| Crystal | Symmetry | Theory | Absorptive part of the interband relative permittivity at 1 eV |
|---|---|---|---|
| Ta6Cu8Be15 | Fm-3m | ML-r2SCAN | 49.5 |
| Sr12Zr2Sc4As3Pt5 | I41/amd | ML-r2SCAN | 18.9 |
| Zr4Al6Cu5Si5 | P21 | ML-r2SCAN | 34.9 |
| Sc8ZnP3S3 | R-3m | ML-r2SCAN | 20.5 |
| Sc8Ga12Ag3As9Rh2 | I-4 | ML-r2SCAN+rVV10 | 23.7 |
| Y10Sc5Zn2Pt3 | P63mc | ML-r2SCAN | 33.4 |
| Ca2RhO | P21/m | ML-r2SCAN+rVV10 | 6.6 |
| La2Mn12Ge7 | P-6 | ML-r2SCAN | 29.9 |